Estimated by a model fitted to DFT

Q: What does surrogate hybrid DFT (HSE06) give for W migration by the interstitial mechanism in In2O3 (space group Ia-3) (bixbyite, charge +6)?
A: The migration barrier is 1.73 eV.

Q: What does ML-estimated hybrid DFT (HSE06) give for Nb on Zr's site next to Ta on Zr's site in monoclinic ZrO2 (space group P21/c) (remark: shallow levels aren't counted)?
A: The charge-state transition level (+/2+) referenced to the VBM is 3.63 eV.

Task: estimate the surrogate hybrid DFT (HSE06) result for a Nb_In-Se_P pair in zinc-blende indium phosphide (space group F-43m).
Answer: pair binding energy for neutral defects (positive = bound) 0.31 eV

Q: What does estimated hybrid DFT (HSE06) give for O on F's site next to P on Ca's site in CaF2 (space group Fm-3m) (remark: shallow levels aren't counted)?
A: The charge-state transition level (0/2+) referenced to the VBM is 4.01 eV.

Q: What does ML-estimated hybrid DFT (HSE06) give for Cd on Hf's site next to interstitial O in HfO2 (space group Pca21)?
A: The pair binding energy for (Cd_Hf–O_i)^{4-} formed from Cd_Hf^{2-} + O_i^{2-} (positive = bound) is -0.16 eV.

Task: estimate the estimated hybrid DFT (HSE06) result for W migration by the interstitial mechanism in MoS2 (space group P63/mmc) (bulk 2H, charge 0).
Answer: migration barrier 1.52 eV

Q: What does estimated hybrid DFT (HSE06) give for a P_Si-Te_C pair in 4H-silicon carbide (space group P63mc)?
A: The pair binding energy for (P_Si–Te_C)^{+} formed from P_Si^{+} + Te_C^{0} (positive = bound) is 0.85 eV.

Task: estimate the ML-hybrid DFT (HSE06) result for a C_O-N_O pair in periclase (magnesium oxide).
Answer: pair binding energy for (C_O–N_O)^{+} formed from C_O^{+} + N_O^{0} (positive = bound) 2.76 eV

Q: What does surrogate hybrid DFT (HSE06) give for a C_O-Ti_Zr pair in HfZrO4 (HZO) (space group Pc) (compositionally ordered alloy)?
A: The pair binding energy for (C_O–Ti_Zr)^{2-} formed from C_O^{2-} + Ti_Zr^{0} (positive = bound) is 0.66 eV.

Q: What does ML-estimated hybrid DFT (HSE06) give for a S_O-Sn_Zn pair in B4 zinc oxide (remark: shallow levels aren't counted)?
A: The charge-state transition level (+/2+) under the CBM is 0.16 eV.

Q: What does ML-predicted hybrid DFT (HSE06) give for Sc on Ti's site next to interstitial Mn in tetragonal SrTiO3 (space group I4/mcm)?
A: The pair binding energy for EF = Ev + Eg/2 (positive = bound) is 0.13 eV.

Q: What does ML-hybrid DFT (HSE06) give for an O_N-Cl_i pair in wurtzite aluminum nitride?
A: The pair binding energy for n-type limit, EF = Ec (positive = bound) is 0.84 eV.